{"formula": "ZnAl31As31Po", "sg": "Cm", "case": "temperature: 300", "xc": "ML-r2SCAN", "direction-averaged phonon thermal conductivity of the isotopically pure crystal at 300 K from the Boltzmann transport equation with r2SCAN [W/mK]": 29.3}
{"formula": "Mo2PrKO8", "sg": "No. 82", "xc": "ML-r2SCAN", "ε_∞": 3.75}
{"formula": "LaZn on amorphous SiO2", "xc": "ML-r2SCAN", "remark": "a learned potential made the glass; this method failed a lab check", "Φ_m,eff [eV]": 3.16}
{"formula": "GaCe3Br3", "sg": "No. 221", "xc": "ML-r2SCAN", "formation energy per atom [eV/atom]": -1.47}
{"formula": "Sr0.5Pb0.5ZrO3/SrZrO3 on KNb0.75Sb0.25O3(001)", "xc": "an ML model of a dielectric-dependent hybrid+SOC", "remark": "this method failed a lab check", "valence-band edge of Sr0.5Pb0.5ZrO3 above that of SrZrO3 [eV]": 1.38}
{"formula": "Au4Cu4Pd3", "sg": "No. 71", "case": "Au_Cu–Cu_Au double antisite, charge: 0", "xc": "ML-r2SCAN", "total energy change on exchanging the positions of two nearby atoms [eV]": 0.09}
{"formula": "Se0.83Zr0.17 glass", "xc": "ML-r2SCAN+rVV10", "remark": "a learned potential made the glass", "ΔE_form [eV/atom]": -0.45}
{"formula": "MoSr3Te5", "sg": "No. 11", "xc": "ML-r2SCAN", "formation energy per atom [eV/atom]": -1.30}